Pd (001) on RuO2 (110) by ML-r²SCAN+rVV10 (remark: this method failed a lab check) → interface separation energy 2.01 J/m²
Pt3Sn (111) on V-ended SrVO3 (001) by ML-r²SCAN+rVV10 (remark: this method failed a lab check) → interface separation energy 1.18 J/m²
Ba (110) on Ni2Si (210) by ML-r²SCAN+rVV10 (remark: this method failed a lab check) → interface separation energy 2.17 J/m²
Tl(0001) on Mo-ended Mo2B(001) (CuAl2 structure) by ML-r²SCAN+rVV10 (remark: this method failed a lab check) → interface separation energy 2.30 J/m²
CoAl (110) on B-ended HfB2 (0001) by ML-r²SCAN+rVV10 (remark: this method failed a lab check) → interface separation energy 4.61 J/m²
Ru (0001) on α-cristobalite-structured SiO2 (001) by ML-r²SCAN+rVV10 (remark: this method failed a lab check) → interface separation energy 2.26 J/m²
Mg (0001) on CaWO4 (001) by ML-r²SCAN+rVV10 (remark: this method failed a lab check) → interface separation energy 0.57 J/m²
Ca (001) on BeO (10−10) by ML-r²SCAN+rVV10 (remark: this method failed a lab check) → interface separation energy 0.57 J/m²
Pd (001) on Ca-ended CaTiO3 (010) by ML-r²SCAN+rVV10 (remark: this method failed a lab check) → interface separation energy 1.22 J/m²
Na (110) on BaSO4 (001) by ML-r²SCAN+rVV10 (remark: this method failed a lab check) → interface separation energy 0.30 J/m²
Ni(001) on Sc2Si2O7(110) (thortveitite structure) by ML-r²SCAN+rVV10 (remark: this method failed a lab check) → interface separation energy 1.25 J/m²
Pt (001) on SrMoO3 (110) by ML-r²SCAN+rVV10 (remark: this method failed a lab check) → interface separation energy 2.32 J/m²
AgMg (110) on Nb2O5 (111) by ML-r²SCAN+rVV10 (remark: this method failed a lab check) → interface separation energy 1.23 J/m²
Cu3Au(111) on HfO2(100) (polar orthorhombic hafnia structure) by ML-r²SCAN+rVV10 (remark: this method failed a lab check) → interface separation energy 0.88 J/m²
Pt3Sn (111) on CaWO4 (112) by ML-r²SCAN+rVV10 (remark: this method failed a lab check) → interface separation energy 0.60 J/m²
Rh (001) on MgO (001) by ML-r²SCAN+rVV10 (remark: this method failed a lab check) → interface separation energy 1.10 J/m²
Ag(111) on BaF2(111) (fluorite structure) by ML-r²SCAN+rVV10 (remark: this method failed a lab check) → interface separation energy 0.42 J/m²
Pb (001) on NiSi (111) by ML-r²SCAN+rVV10 (remark: this method failed a lab check) → interface separation energy 1.45 J/m²
In (101) on LaGaO3 (010) by ML-r²SCAN+rVV10 (remark: this method failed a lab check) → interface separation energy 1.67 J/m²
In (101) on SnO (001) by ML-r²SCAN+rVV10 (remark: this method failed a lab check) → interface separation energy 0.42 J/m²
Na(110) on Al-ended Nb2AlC(0001) (211 MAX structure) by ML-r²SCAN+rVV10 (remark: this method failed a lab check) → interface separation energy 1.17 J/m²
Ir (111) on ZnAl2O4 (001) by ML-r²SCAN+rVV10 (remark: this method failed a lab check) → interface separation energy 1.08 J/m²
Nb(110) on NbC(001) (rock salt structure) by ML-r²SCAN+rVV10 (remark: this method failed a lab check) → interface separation energy 3.73 J/m²
AgMg (110) on LiGaO2 (010) by ML-r²SCAN+rVV10 (remark: this method failed a lab check) → interface separation energy 1.45 J/m²
Tl (0001) on PtSi (210) by ML-r²SCAN+rVV10 (remark: this method failed a lab check) → interface separation energy 1.43 J/m²
Ta (110) on RhSi (110) by ML-r²SCAN+rVV10 (remark: this method failed a lab check) → interface separation energy 4.20 J/m²
Co(0001) on Sr-ended SrMoO3(001) (cubic perovskite structure) by ML-r²SCAN+rVV10 (remark: this method failed a lab check) → interface separation energy 1.45 J/m²
Au (111) on Mo-ended Mo2B (001) by ML-r²SCAN+rVV10 (remark: this method failed a lab check) → interface separation energy 3.84 J/m²
Pt (111) on MoB (112) by ML-r²SCAN+rVV10 (remark: this method failed a lab check) → interface separation energy 4.41 J/m²
Rh (001) on Sr-ended SrHfO3 (010) by ML-r²SCAN+rVV10 (remark: this method failed a lab check) → interface separation energy 1.34 J/m²
Zn (0001) on CaF2 (111) by ML-r²SCAN+rVV10 (remark: this method failed a lab check) → interface separation energy 0.33 J/m²
Co (0001) on VSi-ended V3Si (001) by ML-r²SCAN+rVV10 (remark: this method failed a lab check) → interface separation energy 4.42 J/m²